Approximate values from a learned model for possibly hypothetical materials (not first-principles results)

Within ML-r2SCAN, Rb2Li16InSi3P11 [Ibam] is found to have a stabilisation energy of the electron polaron of 51 meV.
Within ML-r²SCAN+rVV10, CoSc4Si [F-43m] is found to have a crystallographic density Dx of 3.8 g/cm3.
C14H20MnN18S2 [P-1] was studied in ML-r²SCAN+rVV10, where its Young modulus equals 16 GPa.
C18H32CuN2S8P2 [P-1] was studied in ML-r²SCAN+rVV10 shifted to the HSE06 gap, where its n at 589 nm equals 1.9.
Within ML-r²SCAN+U, AlFeO5Zr [Cmc21] is found to have an average acoustic velocity of 4.7 km/s.
Ba3N3Pt2 [Cmcm] was studied in ML-r2SCAN, where its DOS(EF) (with SOC) equals 0.32 per eV per atom.
CaMgMnTe3 [Cmcm] (absolute temperature 300 K) was studied in ML-r²SCAN+rVV10, where its κph with boundary scattering for 100 nm grains equals 0.9 W/(m·K).
the interface between V(110) and CaTiO3(001) was studied in ML-r²SCAN+rVV10, where its interfacial distance equals 1.2 angstrom.
Within ML-r²SCAN and r²SCAN+rVV10, AgGdSTe [P21] is found to have a frequency of the highest polar LO mode of 295 cm^-1.
CaCu4Ir9 [I4/mcm] was studied in ML-r2SCAN, where its interband ε2 at 1.25 eV equals 53.
Within ML-r2SCAN, CoLa2Si2 [C2/m] is found to have a Fermi-surface rms average of vF of 1.9 ×10⁵ m/s.
Within ML-r2SCAN, DyS4V [Amm2] is found to have a frequency of the highest polar LO mode of 507 cm^-1.
Within ML-r2SCAN, CeHg2 [P6/mmm] is found to have a reflectance at a wavelength of 650 nm of 64 %.
Within ML-HSE06 with spin–orbit coupling, the ZnxCd1−xS (x = 0.0625)/InxAl1−xAs (x = 0.1875) interface on In0.25Ga0.75As(001) is found to have a predicted energy gap of Zn0.0625Cd0.9375S of 2.1 eV.
Mg7Mn2Pt7RhSr7 [Cm] was studied in ML-r²SCAN+rVV10, where its color coordinate L* equals 78.
CoF6Mn2 [R-3] was studied in ML-r²SCAN+U, where its mh* (ab plane) equals 17 mₑ.